Approximate values: calculated results with some random noise added.

In this work, the migration barrier in all three dimensions for Au_{i} migration in Ge (1+ charge state) at the approximate DFT (r2SCAN) level is 0.05 eV.
Next is Si0.5Ge0.5 on (001) Si with S substitution for either Ge or Si at the interface (1.69·10¹⁴ at./cm²) (remark: the alloy is an ordered stand-in), where approximate DFT (r2SCAN) puts the interface segregation energy E_seg with respect to bulk Si at about 0.0 eV.
Entry for Sn in place of Ge or Si at the interface of Si0.5Ge0.5 on Ge(001) (1.55×10¹⁴ per cm²) (remark: the alloy is an ordered stand-in): approximate DFT (r2SCAN) impurity energy on the Ge sublattice in the first atomic plane of Si0.5Ge0.5, referenced to the principal interfacial site = 0.0 eV.
The approximate hybrid DFT (HSE06) complex binding energy for neutral pair from neutral constituents (energy cost of separating the pair) for a pair made of Si incorporated on the Ge sublattice and a H interstitial defect in alpha-quartz GeO2 is 0.07 eV.
Within the approximate r2SCAN (VASP, relaxed, k points: 6) approximation, the E_seg (bulk → site) for a-Ti0.50Si0.50/Si (contact sample 21, dopant: B_Si, plane 3, site 1, NN: 4 Si) takes the value -0.53 eV.
At the approximate hybrid DFT (HSE06) level, the trap level E_t − E_v (5+/4+) for a pair made of N incorporated on the O sublattice and Y incorporated on the Hf sublattice in monoclinic HfO2 (No. 14) (remark: the host may rearrange around N_O–Y_Hf(+5); N_O–Y_Hf(+5) may not be converged) is about 0.6 eV.
